Estimated by a model fitted to DFT

Q: What does estimated r2SCAN+rVV10 give for the SrZrN2(10-14)/Ba2ZnSb2(010) interface?
A: The work of separation per unit area is 0.77 J/m^2.

Q: What does estimated r2SCAN+rVV10 give for the NdZn(111)/Na2Te(111) interface (remark: this method failed a lab check: work of separation)?
A: The work of separation per unit area is 1 J/m^2.